2L-LaOI by ML-r²SCAN+rVV10 (remark: this method failed a lab check) => interfacial work of separation 0.257 J m-2
2L-TiCl2 by ML-r²SCAN+rVV10 (remark: this method failed a lab check) => interfacial work of separation 0.198 J m-2
2L-V2NiSe4 by ML-r²SCAN+rVV10 (remark: this method failed a lab check) => interfacial work of separation 0.375 J m-2
bilayer NiSSe by ML-r²SCAN+rVV10 (remark: this method failed a lab check) => interfacial work of separation 0.467 J m-2
2L-NbPdTe5 by ML-r²SCAN+rVV10 (remark: this method failed a lab check) => interfacial work of separation 0.357 J m-2
2L-GeSb by ML-r²SCAN+rVV10 (remark: this method failed a lab check) => interfacial work of separation 0.311 J m-2
bilayer TiNBr by ML-r²SCAN+rVV10 (remark: this method failed a lab check) => interfacial work of separation 0.245 J m-2
bilayer Ta2Te by ML-r²SCAN+rVV10 (remark: this method failed a lab check) => interfacial work of separation 0.524 J m-2
2L-CoCl2 by ML-r²SCAN+rVV10 (remark: this method failed a lab check) => interfacial work of separation 0.207 J m-2
2L-AlTe2 by ML-r²SCAN+rVV10 (remark: this method failed a lab check) => interfacial work of separation 0.284 J m-2
bilayer HgAsS3 by ML-r²SCAN+rVV10 (remark: this method failed a lab check) => interfacial work of separation 0.298 J m-2
2L-CrOI by ML-r²SCAN+rVV10 (remark: this method failed a lab check) => interfacial work of separation 0.265 J m-2